Wherever a method is named below, the value is a machine-learned estimate of what it would give, not a calculation or measurement. Some random noise has been added.

For Te on O's site next to interstitial Na in theta-Al2O3 (C2/m), the pairing energy (isolated defects minus complex) for neutral pair from neutral constituents expected from ML-estimated HSE06 is about -0.23 eV.
The complex binding energy (> 0 is attractive) for neutral defects obtained with ML-estimated HSE06 for As_Al–W_Al in θ-Al2O3 is 1.29 eV.
Next is the Sc adatom directly beside the Zn adatom in single-layer WSe2, where ML-estimated HSE06 puts the defect binding energy (pair and separate parts all uncharged, positive means bound) at 2.02 eV.
If you need the binding energy E_b (neutral pair from neutral constituents, positive means attraction) for a pair made of a Mn atom occupying a Zr lattice site and the Zr vacancy in monoclinic ZrO₂ (No. 14), ML-estimated HSE06 gives 1.4 eV.
In this work, the binding energy (positive if they attract) (between neutral defects) for the complex formed by the zirconium interstitial and the nitrogen interstitial in rock salt magnesium monoxide at the ML-estimated HSE06 level is about 7.6 eV.
The Eb (energy cost of separating the pair) for neutral defects obtained with ML-estimated HSE06 for a nearest-neighbor Sn(Si)–v(C) pair in 3C-SiC (F4̄3m) is about 1.9 eV.
Method: ML-estimated HSE06; property: E_b (positive = bound) for neutral defects; structure: a Mn_Sn-Sb_O pair in cassiterite (SnO2); value: 2.4 eV.
